Values estimated by a neural network for known or invented materials (not first-principles results)

| Compound | Symmetry | System | Theory | Remark | Result |
|---|---|---|---|---|---|
| cubic ThO2 (thoria) | Pa-3 | - | ML-TASK | - | predicted bandgap 5.60 eV |
| amorphous SiO2/HfO2 with an oxide layer of 75% Ca and 25% Ba | - | - | ML-r²SCAN | a learned potential made the glass; this method failed a lab check; the HfO2 is largely crystalline | threshold voltage shift -1.045 V |
| film of zinc-blende zinc telluride (100) on tetragonal tin dioxide (110), lattice match 2 | - | - | ML-r2SCAN+rVV10 with HSE06 band edges | - | valence band offset Ev(film) − Ev(substrate) 3.00 eV |
| cubic scandium tantalum carbide (Sc7TaC8) | Fm-3m | - | ML-r²SCAN | - | formation energy -0.56 eV per atom |
| cubic zirconia (111)/cubic lanthanum nitride (100) interface | - | - | ML-r2SCAN+rVV10 | this method failed a lab check | interfacial work of separation 0.92 J m-2 |
| rhombohedral hafnium vanadium phosphide (HfV3P8) | R-3m | - | ML-r2SCAN+rVV10 | - | bare plasma frequency ωpl 2.32 eV |
| Mg4GaPb | P4/mmm | - | ML-r²SCAN | - | predicted bandgap 0.00 eV |
| orthorhombic ordered Zn0.5Cd0.5Ni2Cl3F3 | Immm | (112)-oriented surface | ML-r2SCAN+U+rVV10 | - | valence band maximum below the vacuum level 7.16 eV |
| orthorhombic ordered Ba0.5Sr1.5MnCO6 | Immm | - | ML-HSE06 | - | predicted bandgap 1.54 eV |
| orthorhombic strontium bismuth tantalate (110)/rhombohedral aluminum fluoride (01-12) interface | - | - | ML-r2SCAN+rVV10 | this method failed a lab check | interfacial work of separation 1.15 J m-2 |
| amorphous Al83Ti11Si6 oxide | - | - | ML-r²SCAN | a learned potential made the glass | low-frequency dielectric constant 9.6 |
| junction between strontium hafnate and PbHf0.5Sn0.5O3, pseudomorphic on LaGa0.75Sc0.25O3(001) | - | - | an ML model of a dielectric-dependent hybrid with spin–orbit coupling | this method failed a lab check | conduction band offset Ec(second layer) − Ec(first layer) -2.01 eV |
| hexagonal Sr-Ag-Ga compound SrAg2Ga | P63/mmc | - | ML-r²SCAN | - | G-modulus 21.8 GPa |
| tetragonal AlVO4 (aluminium vanadate) | I-4 | Ge substituting for vanadium (Ge(V)), under the most favorable growth conditions for the defect | ML-r2SCAN with HSE06 band edges | further charges may be stable | defect formation energy E^f for a mid-gap Fermi level 1.61 eV |
| CaAg2HfO4 | P-1 | (112) surface | ML-r2SCAN+rVV10 | - | surface formation energy 0.99 J m-2 |
| a-Tm2O3/4H-SiC gate stack | - | - | ML-r2SCAN with hybrid band edges | a learned potential made the glass; this method failed a lab check; 4f levels left out | electron barrier height -0.08 eV |
| AgScP2Se6 | P-31c | Sc vacancy, in the growth that favours it most | ML-r2SCAN with HSE06 band edges | further charges may be stable | defect formation energy E^f for a mid-gap Fermi level 0.55 eV |
| rhombohedral germanium telluride (11-20)/trigonal magnesium iodide (0001) interface | - | - | ML-r2SCAN+rVV10 | this method failed a lab check | interfacial work of separation 0.22 J m-2 |
| Tm6Ge4O17 | P2/c | Tm migration by the vacancy mechanism, charge: 3, path: the easiest | ML-r2SCAN on a learned potential's paths | - | diffusion barrier 1.94 eV |
| orthorhombic SrU6TaCo4Ge17 | Pmmm | - | ML-r2SCAN, quasi-harmonic to first order | - | direction-averaged linear expansion coefficient αL(300 K) computed with the r2SCAN functional 11.7 10⁻⁶/K |
| monoclinic LiIn2GaAs2Se2 | Pc | - | ML-r2SCAN+rVV10 | - | predicted bandgap 1.00 eV |
| hexagonal La (lanthanum) | P63/mmc | dilute-limit Ge incorporation | ML-r²SCAN | - | heat of solution with respect to the pure elemental solute -1.39 eV |
| orthorhombic sodium iron germanide (NaFeGe) | Pmmn | - | ML-r²SCAN | - | bare plasma frequency ωpl 1.51 eV |
| monoclinic Ca2AlGeAs | P21/m | - | ML-HSE06 | - | predicted bandgap 0.50 eV |